Estimates, from a fitted model

For each compound: ML-estimated Debye temperature [kelvin]; ML-estimated point of fusion [kelvin]; ML-estimated volume per atom V₀ [Å³]
Pt0.9Sn0.1 = 220, 1767, 15.41
Mn3Si0.47P0.53 [No. 82] = 450, 1424, 12.10
TmAlSn = 280, 1522, 22.5
Au0.62Pt0.38Te2 = 180, 1065, 26.3
CoCrS = 430, 1415, 12.71
LuRhO2 = 340, 2076, 12.78
Ni6Mo6O = 460, 1729, 12.64
TaRhSn = 310, 1896, 19.18